Calculated results with some random noise added

Hf0.5Zr0.5O2 in hafnia's polar orthorhombic form, with Hf and Zr in alternate (001) planes, substitutional Mg on the Hf site next to substitutional W on the Hf site
functional: approximate HSE06
remark: some electrons of Mg_Hf–W_Hf(-6) may be the host's own; Mg_Hf–W_Hf(-6) may not be converged; some electrons of W_Hf(-4) may be the host's own
binding energy (positive if they attract) (Mg_Hf(-2) + W_Hf(-4) → Mg_Hf–W_Hf(-6)): -0.56 eV

α-quartz SiO2, one Al atom in place of a host Si atom in the first coordination shell of the O monovacancy
functional: approximate HSE06
binding energy (positive if they attract) (Al_Si(-1) + v_O(+2) → Al_Si–v_O(+1)): 3.15 eV

wurtzite GaN, Li on Ga's site next to P on N's site
functional: approximate HSE06
remark: Li_Ga–P_N(+2) can rearrange into a lower defect; Li_Ga–P_N can rearrange into a lower defect
complex binding energy for total charge +2: 4.42 eV

monoclinic HfO2 [P21/c], substitutional Nb on the Hf site adjacent to substitutional F on the O site
functional: approximate HSE06
binding energy associated with F_O(+1) + Nb_Hf(0) → F_O–Nb_Hf(+1): 0.18 eV

w-AlN, Hf_Al-V_Al pair
functional: approximate HSE06
remark: v_Al can rearrange into a lower defect
fixed-charge binding energy (q = 0): 1.38 eV

bixbyite In2O3, complex of W in place of one In atom and an extra, interstitial O atom
functional: approximate HSE06
binding energy of the +1 complex: 3.31 eV

bulk 2H-MoS2, nearest-neighbor pair of fluorine at a sulfur site and substitutional carbon on the sulfur sublattice
functional: approximate HSE06
pair binding energy for a Fermi level at the valence band's top: 0.06 eV

silicon, complex of substitutional Se on the Si site and In on the Si sublattice at nearest-neighbour separation
functional: approximate HSE06
binding energy for In_Si(-1) + Se_Si(+2) → In_Si–Se_Si(+1): 1.17 eV

θ-Al2O3, Hf_Al substitutional defect as a nearest neighbour of Si substituting for Al
functional: approximate HSE06
complex binding energy for total charge -1: 1.64 eV

diamond, nearest-neighbour configuration of one N atom in place of a host C atom and substitutional Al on the C site
functional: approximate HSE06
complex binding energy for total charge 0: 3.5 eV

InGaZnO4 [P2/m], Mg_Zn-V_O complex, an ordered alloy
functional: approximate HSE06
fixed-charge binding energy (q = +2): -0.6 eV

c-BN, C_N-Si_B pair
functional: approximate HSE06
pair binding energy for a Fermi level at the conduction band's bottom: 1.06 eV

rhombohedral LaAlO3, Mg_Al-Sr_La pair
functional: approximate HSE06
remark: the host may rearrange around Mg_Al–Sr_La(+2)
association energy for Mg_Al(+2) + Sr_La(0) → Mg_Al–Sr_La(+2): 0.4 eV

wurtzite ZnO, interstitial Li directly beside the Li-on-Zn substitution
functional: approximate HSE06
remark: Li_Zn probably holds its hole too weakly here
binding energy for E_F pinned at mid-gap: 0.89 eV

bixbyite Sc2O3, Si on Sc's site next to Si on Sc's site
functional: approximate HSE06
remark: the host may rearrange around Si_Sc–Si_Sc(+4)
charge-conserving binding energy for Si_Sc(+1) + Si_Sc(+1) + 2 h⁺ → Si_Sc–Si_Sc(+4): 1.62 eV

β-Ga2O3, Cl on O's site next to Ge on Ga's site
functional: approximate HSE06
defect-pair binding energy for Cl_O(+1) + Ge_Ga(+1) → Cl_O–Ge_Ga(+2): -0.99 eV

rutile SnO2 [P42/mnm], complex of a H atom at an interstitial site and a H interstitial
functional: approximate HSE06
binding energy in the neutral charge state: -0.39 eV